Estimates for ideal, clean interfaces

Formula & Method & Remark & Work of separation [J m-2] \\
\hline
Cu3Au(111) bonded to Sc-terminated ScB2(0001) & ML-estimated r2SCAN+rVV10 & this method has passed no lab check, and failed one on pairs that react & 3.43 \\
Fm-3m ZrN(100) on P63/mmc Sr(10-11) & ML-estimated r2SCAN+rVV10 & - & 1.04 \\
hexagonal PtSn(10-10)/hexagonal Ta2AlC(0001) junction & ML-estimated r2SCAN+rVV10 & - & 3.36 \\
body-centered tetragonal Pa(101)/trigonal SrMg2As2(0001) junction & ML-estimated r2SCAN+rVV10 & this method failed a lab check: work of separation & 1.72 \\